These calculated values have been blurred a little, so none is exact

Crystal  Space group  System  Functional  Remark  Result
InGaZnO4  P2/m  Si substituting for Ga as a nearest neighbour of a single N atom replacing O, an ordered alloy  approximate HSE06  -  stabilization energy of the pair in N_O(0) + Si_Ga(+1) → N_O–Si_Ga(+1) -0.01 eV
zinc-blende SiGe  -  B_Ge-H_i complex, an ordered alloy  approximate HSE06  -  binding energy for E_F pinned at mid-gap 0.03 eV
periclase (MgO)  -  Mg vacancy and Na occupying one Mg site side by side  approximate HSE06  -  location of ε(0/-1) above the valence band edge 0.63 eV
monoclinic ZrO2  -  1NN complex of a single O vacancy with one Ge atom in place of a host Zr atom  approximate HSE06  -  (0/-1) level measured from the valence band maximum 3.88 eV
β-Si3N4  P63/m  P in place of one Si atom  approximate HSE06  -  +1/-1 thermodynamic level (from VBM) 4.02 eV
LaAlO3  R-3c  H migration by the interstitial mechanism, rhombohedral, charge -1  approximate r2SCAN  -  diffusion barrier (within the (0 0 1) plane) 1.38 eV
diamond  -  O on the C sublattice paired with O on the C sublattice at nearest-neighbour distance  approximate HSE06  -  stabilization energy of the pair in O_C(-1) + O_C(-1) → O_C–O_C(-2) 3.99 eV
zinc-blende GaP  -  nearest-neighbour pair of a vacancy on the P sublattice and the V_Ga defect  approximate HSE06  v_Ga can rearrange into a lower defect; v_P can rearrange into a lower defect  energy released by the reaction v_Ga(-3) + v_P(+1) → v_Ga–v_P(-2) 2.15 eV
Hf0.5Zr0.5O2 in hafnia's polar orthorhombic form, with Hf and Zr in alternate (001) planes  -  first-neighbour pair formed by the Sc-on-Hf substitution and a single Sc atom replacing Hf  approximate HSE06  -  complex binding energy, Sc_Hf(0) + Sc_Hf(0) → Sc_Hf–Sc_Hf(0) 0.96 eV
polar orthorhombic HfO2  -  substitutional N on the O site with Al at a site normally held by Hf as its nearest neighbour  approximate HSE06  -  position of the -1/-2 level above the VBM 1.89 eV
GaAs  F-43m  H migration by the interstitial mechanism, zinc-blende, charge -1  approximate r2SCAN  -  long-range migration barrier (in all three dimensions) 0.92 eV
bulk 2H-MoS2  -  complex of the S vacancy and a single C atom replacing S at nearest-neighbour separation  approximate HSE06  -  binding energy (attraction positive) for C_S(-1) + v_S(-1) → C_S–v_S(-2) 0.58 eV
4H-SiC  P63mc  N on C's site next to P on Si's site  approximate HSE06  -  binding energy (positive if they attract) (between neutral defects) 1.29 eV
wurtzite GaN  P63mc  Sc occupying one Ga site adjacent to B on the Ga sublattice  approximate HSE06  -  binding energy (positive if they attract) (Fermi level at the conduction band's bottom) 0.02 eV
hexagonal La2O3  -  nearest-neighbor pair of N on the O site and Ge substituting for La  approximate HSE06  -  transition level above valence band (+3/+2) 2.02 eV
TiSi2  Fddd  Ru_Ti-V_Ti pair, C54  approximate r2SCAN  -  migration enthalpy (along [0 1 1]) 4.44 eV
α-quartz GeO2  -  V_O-V_O complex  approximate HSE06  v_O–v_O(+4) may not be converged  charge-conserving binding energy for v_O(+2) + v_O(+2) → v_O–v_O(+4) 0.19 eV
Si2N2O  Cmc21  Al_Si-V_O pair  approximate HSE06  -  complex binding energy, Al_Si(-1) + v_O(0) → Al_Si–v_O(-1) 0.67 eV
diamond cubic Si  Fd-3m  Au substituting for Si directly beside C at a site normally held by Si  approximate HSE06  -  pair binding energy (Au_Si(0) + C_Si(0) → Au_Si–C_Si(0)) 0.15 eV
ZnO  -  Ni_Zn bound to a nearest-neighbour Zn vacancy, q = -2, wurtzite, unpaired electrons: 2  approximate HSE06  -  migration enthalpy (within the (0 0 1) plane) 1.07 eV
ZnSe  -  Ar atom at an interstitial site carrying total charge 0, zinc-blende  approximate r2SCAN  -  activation energy for migration (in all three dimensions) 0.25 eV
cubic BN  -  substitutional S on the N site as a nearest neighbour of a vacant B site  approximate HSE06  -  complex binding energy with E_F at mid-gap 4.12 eV
BAs  -  Zn interstitial in charge state 0, zinc-blende  approximate r2SCAN  In r2SCAN a form with the displaced host atom further from the guest, or the host further rearranged, lies up to 0.3 eV below the lowest compact form  migration barrier (in all three dimensions) 0.39 eV
corundum (Al2O3)  -  single Al vacancy paired with substitutional Ga on the Al site at nearest-neighbour distance  approximate HSE06  Ga_Al–v_Al can rearrange into a lower defect  ε(-1/-2) − E_V 1.51 eV
zinc-blende GaSb  -  nearest-neighbour configuration of the Ga_Sb substitutional defect and interstitial H  approximate HSE06  -  binding energy (positive if they attract) (Ga_Sb(-2) + H_i(+1) → Ga_Sb–H_i(-1)) 1.7 eV
α-quartz SiO2  -  interstitial F next to a H_i interstitial  approximate HSE06  F_i can rearrange into a lower defect  association energy for F_i(0) + H_i(+1) → F_i–H_i(+1) 0.16 eV
Y2O3  Ia-3  interstitial Cl atom, q = +1, bixbyite  approximate HSE06  -  migration barrier (in all three dimensions) 1.46 eV
wurtzite AlN  -  Al vacancy beside Be substituting for Al  approximate HSE06  Be_Al–v_Al(+1) can rearrange into a lower defect; the host may rearrange around Be_Al–v_Al(+1); Be_Al–v_Al can rearrange into a lower defect  transition level for +1/0 relative to the VBM 1.28 eV
HfSiO4  I41/amd  Si atom occupying a Hf site paired with a vacancy on the Hf site  approximate HSE06  -  energy of the -1/-2 transition above the valence band top 1.64 eV
ZrSiO4  I41/amd  N_O substitution beside lanthanum in place of one zirconium atom  approximate HSE06  -  equilibrium binding energy at mid-gap -0.42 eV
β-Ga2O3  -  C atom occupying an O site paired with a Ca_Ga substitution  approximate HSE06  -  binding energy associated with C_O(-1) + Ca_Ga(-1) → C_O–Ca_Ga(-2) -1.2 eV
rutile SnO2  -  N on the O sublattice and Ga substituting for Sn on neighbouring sites  approximate HSE06  Ga_Sn–N_O(+4) may not be converged; N_O(+4) may not be converged; the host may rearrange around N_O(+4)  reaction energy gain for Ga_Sn(0) + N_O(+4) → Ga_Sn–N_O(+4) 4.44 eV